Please note that all values here are machine-learned estimates of the indicated method's results, not actual calculations or measurements. Some random noise has been added.

In ML-predicted HSE06, the neutral-pair binding energy associated with the S_O substitutional defect in the first coordination shell of one Ni atom in place of a host Hf atom in polar orthorhombic HfO2 is 2.2 eV.
In the ML-predicted HSE06 description of a single Mo interstitial directly beside the Mo interstitial in WS2 (P63/mmc) (remark: all defects neutral), the defect-defect binding energy is 1.7 eV.
Density functional theory with ML-predicted HSE06 puts the pair stabilization energy (energy saved by combining two neutral defects into a neutral complex) for H substituting for O in the first coordination shell of Hf at an interstitial site in cuprite Cu2O at 1.2 eV.
Result for a pair of adjacent defects in SnO comprising a single vanadium atom replacing Sn and Mo at an interstitial site (remark: all defects neutral), ML-predicted HSE06 level, binding energy: 0.5 eV.
For the Ru adatom with the As-on-Mo substitution as its nearest neighbour in monolayer MoSe2, we find the ML-predicted HSE06 neutral-pair binding energy to be 3.6 eV.
This section concerns Br at a site normally held by Se immediately neighbouring Ge substituting for W in WSe2 (P63/mmc), whose binding energy (separated minus paired, all defects neutral) in ML-predicted HSE06 is 1.9 eV.
If ML-predicted HSE06 is used for the Ta interstitial and As occupying one Si site on neighbouring sites in 3C-SiC, the resulting neutral-pair binding energy is 0.3 eV.
The ML-predicted HSE06 number for the neutral-pair binding energy (positive when the pair is more stable than its separate neutral parts) of a defect pair in fluorite CeO2 with an interstitial Nb atom next to Mg occupying one Ce site is 4.15 eV.
Checked the ML-predicted HSE06 neutral-state binding energy for the 1NN complex of substitutional H on the Se site with Nb on the W sublattice in monolayer WSe2 and got 0.9 eV.
